ML estimates for possibly hypothetical materials (not calculations).

With ML-r2SCAN, we obtain for Hf3Ir2Cu (P4/mmm) a states at Fermi level of 0.6 per eV per atom.

With ML-r2SCAN and r2SCAN+rVV10, we obtain for YbIrO3(NO3) (Cmce) an electronic polarisability of 15 Å³ per formula unit.

Calculations on Ba2CaOsO6 (P-4) with ML-r2SCAN yield a size of the spin polarisation at Fermi level of 91 %.

Calculations on AlRh3B2 (No. 191) with ML-r2SCAN yield a least unscreened plasma energy over polarisations of 3.4 eV.

With ML-r2SCAN+rVV10, we obtain for Na2Ag2TeSBr12 (P31m) a distance to the next valence band of 0.02 eV.

Calculations on LaMn (Pm-3m) with ML-r2SCAN yield a Poisson ratio of 0.25.

With ML-r2SCAN, we obtain for Y5Ag4Si (No. 123) a plasmonic quality −ε1/ε2 at 633 nm of 0.3.

Calculations on Ag5Au (Amm2) with ML-r2SCAN yield a cohesive energy with spin-orbit coupling of 3.0 eV/atom.

Calculations on SbIr6Au8 (Pnma) with ML-r2SCAN yield a reflectance (450 nm) of 59 %.

With ML-r2SCAN, we obtain for SrGaSc6 (No. 123) a wavelength (dip in reflectance) of 437 nm.

Calculations on Ni21GaB20 (No. 221) with ML-r2SCAN yield an elastic constant (C44) of 98 GPa.

Calculations on MgHTe2O3 (P21/c) with ML-r2SCAN yield a vibrational free energy (1000 K) of -218 meV/atom.

Calculations on Ba4Ca3Ag (No. 123) with ML-r2SCAN yield a reflectance (450 nm) of 44 %.

Calculations on BaSrCu2S3 (No. 12) with ML-r2SCAN yield a distance to the next conduction band of its spin of 0.3 eV.

Calculations on Ba6Ca14LaGaAu6 (No. 139) with ML-r2SCAN yield a mean interband ε2 from 800 to 2500 nm of 33.

Calculations on an arsenic-site vacancy in CdSiAsP (No. 24) (in the growth that favours it most) with ML-r2SCAN+rVV10 with HSE06 band edges (remark: further charges may be stable) yield a formation energy with Fermi level at valence band top (charge 0) of 2.2 eV.

With ML-r2SCAN, we obtain for RuPd3Sb2 (No. 72) an interband ε2 (0.5 eV) of 39.

With ML-r2SCAN, we obtain for Al9Ga2Cu3Si4 (No. 123) a lowest plasma frequency of 5.7 eV.

Calculations on Sc2Ir5ZnB2 (No. 127) with ML-r2SCAN yield a cohesive energy with spin-orbit coupling of 6.2 eV/atom.

With ML-r2SCAN, we obtain for Mg2NBr (No. 167) (at 300 K) an isochoric heat capacity of 2.2 MJ/(m³ K).

With ML-r2SCAN, we obtain for Zr5CoSi (No. 123) a reflectance (450 nm) of 53 %.

With ML-r2SCAN, we obtain for TaAgAlPt (No. 12) a highest plasma frequency of 4.9 eV.

Calculations on Mg8Mo5O16 (No. 1) with ML-r2SCAN+U yield a largest spin moment within a sphere of 1.7 μB.

With ML-r2SCAN+rVV10, we obtain for the interface between Zn(0001) and V-terminated VB2(0001) (remark: this method failed a lab check) a work of adhesion (at most twice the metal's surface energy) of 1.1 J/m².